ML estimates for known or invented materials (not simulated directly)

We ran ML-r2SCAN+rVV10 on C22H32N12O10Ni (P-1) and found that its estimated Eg is 2.45 eV.

When monoclinic NdBiS₃(111) surface (C2/c) (from the bulk band edges) is calculated with ML-hybrid DFT (HSE06) (remark: 4f levels left out), the ionization potential is 5.89 eV.

We ran ML-r2SCAN+rVV10 on orthorhombic YGe₃(010)/tetragonal CaGeN₂(110), lattice match 2 (remark: this method failed a lab check) and found that its work of separation is 2.05 J/m².

We ran ML-r2SCAN+rVV10 with HSE06 band edges on a tetragonal AgYTe₂(100)/cubic RuTe₂(110) junction, lattice match 2 and found that its valence band offset of AgYTe₂ with respect to RuTe₂ is 0.49 eV.